Predictions of a model fitted to DFT for real and hypothetical materials (not simulated directly)

With ML-r2SCAN+rVV10 and r2SCAN, we obtain for Al4GeSb2Se (I-42m) a largest electromechanical coupling k_t² of 0.28 %.